monoclinic BrMoO10YbZr3 (space group Pc) was studied in ML-r²SCAN, where its average lattice thermal conductivity κ_L at 300 K without isotope scattering (Boltzmann transport equation, r2SCAN) equals 2.1 W/m-K. rhombohedral Ge13Se3Te10 (space group R3) (temperature: 300) was studied in ML-r2SCAN+rVV10, where its average lattice thermal conductivity κ_L at 300 K without isotope scattering (Boltzmann transport equation, r2SCAN) equals 1.7 W/m-K. Within ML-r²SCAN, monoclinic Cu2HfSeTe2 (space group C2/m) (at 300 K) is found to have a phonon thermal conductivity of the isotopically pure crystal of 2.4 W/m-K. Within ML-r2SCAN+rVV10, orthorhombic HgLaRbTe3 (space group Cmcm) is found to have an average lattice thermal conductivity κ_L at 300 K without isotope scattering (Boltzmann transport equation, r2SCAN) of 0.6 W/m-K. Within ML-r2SCAN+rVV10, HfMo2O8 (space group I41) is found to have an average lattice thermal conductivity κ_L at 300 K without isotope scattering (Boltzmann transport equation, r2SCAN) of 1.8 W/m-K. monoclinic Ca2NaTe4Y (space group P2/m) (temperature: 300) was studied in ML-r2SCAN+rVV10, where its average lattice thermal conductivity κ_L at 300 K without isotope scattering (Boltzmann transport equation, r2SCAN) equals 4 W/m-K. MgZn4S5 (space group P21/m) (temperature: 300) was studied in ML-r2SCAN+rVV10, where its average lattice thermal conductivity κ_L at 300 K without isotope scattering (Boltzmann transport equation, r2SCAN) equals 13 W/m-K. BeZnPo2 (space group I-42d) (temperature: 300) was studied in ML-r²SCAN, where its average lattice thermal conductivity κ_L at 300 K without isotope scattering (Boltzmann transport equation, r2SCAN) equals 11 W/m-K. rhombohedral strontium nitride bromide (space group R-3m) (temperature: 300) was studied in ML-r²SCAN, where its average lattice thermal conductivity κ_L at 300 K without isotope scattering (Boltzmann transport equation, r2SCAN) equals 4 W/m-K. Within ML-r²SCAN, Sr2Y2O5 (space group Pbam) is found to have an average lattice thermal conductivity κ_L at 300 K without isotope scattering (Boltzmann transport equation, r2SCAN) of 5 W/m-K. Within ML-r²SCAN, rhombohedral CsO12P3Ti2 (space group R-3c) (at 300 K) is found to have a phonon thermal conductivity of the isotopically pure crystal of 2.4 W/m-K. Within ML-r²SCAN, orthorhombic BiO7PbRbU (space group Ama2) is found to have an average lattice thermal conductivity κ_L at 300 K without isotope scattering (Boltzmann transport equation, r2SCAN) of 1.4 W/m-K. trigonal Ag2K3LaPb4Se8 (space group P3) (temperature: 300) was studied in ML-r2SCAN+rVV10, where its average lattice thermal conductivity κ_L at 300 K without isotope scattering (Boltzmann transport equation, r2SCAN) equals 0.5 W/m-K. orthorhombic B2Gd2GeO8 (space group Pbcn) (at 300 K) was studied in ML-r2SCAN+rVV10, where its phonon thermal conductivity of the isotopically pure crystal equals 6 W/m-K. tetragonal BaIn10S19Sn3 (space group P4mm) (at 300 K) was studied in ML-r2SCAN+rVV10, where its phonon thermal conductivity of the isotopically pure crystal equals 0.7 W/m-K. triclinic Ag3GeO5Sc (space group P-1) (at 300 K) was studied in ML-r²SCAN, where its phonon thermal conductivity of the isotopically pure crystal equals 2.6 W/m-K.